A fitted model's guesses for known or invented materials.

- a-HfSiO₄–AuRe interface: ML-r²SCAN (remark: a learned potential made the glass) work of separation with slabs frozen at the interface geometry 0.28 J m-2
- Ti₆Ga₃Co₅SiSn₉ (space group Cmc2₁): ML-r²SCAN estimated E_g 0.00 eV